1. NH4CuF3 (space group Pna21): ML-r2SCAN estimated band gap 1.4 eV
2. titanium (space group P6_3/mmc, No. 194), Au at infinite dilution: ML-r2SCAN heat of solution from its element -0.9 eV
3. silicon disulfide (space group Pmc2_1, No. 26), (010)-oriented surface: ML-r2SCAN ionization potential 6.5 eV
4. SnAsP (space group P2_1, No. 4): ML-HSE06 electronic permittivity 13